Formula  Symmetry  Theory  Remark  Result
Li2AgSbS4  I-4  ML-HSE06  -  electronic contribution to the dielectric constant 4.9
Rb2TiTeO6  Fm-3m  ML-r²SCAN  -  modulus of rigidity (G) 122 GPa
anti-PbCl2-type Cs2S(100)/tetragonal ZnCN2(110)  -  ML-r2SCAN+rVV10  this method failed a lab check  ideal work of separation 0.4 J/m2
In0.5625Ga0.4375As/GaAs0.5Sb0.5 heterojunction on GaAs(001)  -  ML-HSE06 + SOC  this method failed a lab check  valence band lineup (In0.5625Ga0.4375As measured from GaAs0.5Sb0.5) -0.4 eV